| Crystal | Symmetry | System | Functional | Surface formation energy [J/m²] |
|---|---|---|---|---|
| Cu7Ti6O19 | P-1 | (010) surface | ML-r2SCAN+U+rVV10 | 1.14 |